Estimated by a model fitted to DFT

Calculations on K migration by the vacancy mechanism in In2O3 (Ia-3) (bixbyite, on In's site, paired with a vacancy of In, charge -5) with ML-predicted r2SCAN meta-GGA yield a migration barrier of 2.25 eV. With surrogate HSE06 hybrid DFT, we obtain for migration of the Se interstitial in TiO2 (I4_1/amd) (anatase, +4 charge state) a migration barrier of 1.76 eV.